Estimates from a network trained on simulations for real and hypothetical materials (not simulated directly).

ML-r2SCAN+rVV10 run on C₁₄H₉NiNO₅ in P2₁ finished: bulk modulus = 24 GPa
ML-r2SCAN with HSE06 band edges run on NbAu₂ deposited on α-Ga₂O₃(112̄0) (remark: this method failed a lab check) finished: electron injection barrier = 0.7 eV
ML-r2SCAN meta-GGA run on CuZn₃Mg₁₂Si₃Te₁₆S₃ in P4bm finished: shear modulus = 16 GPa
ML-r2SCAN with HSE06 band edges run on NbCr₂ deposited on AlSb(110) (remark: this method failed a lab check) finished: electron injection barrier = 0.8 eV